crystal  theory  remark  n-type Schottky barrier [eV]
ThN(100)/BaAl2O4(0001) Schottky contact  ML-r2SCAN+rVV10 with HSE06 band edges  this method failed a lab check  0.52
Ni3C(01-12)/CuGaTe2(103) Schottky contact  ML-r2SCAN+rVV10 with HSE06 band edges  this method failed a lab check  0.81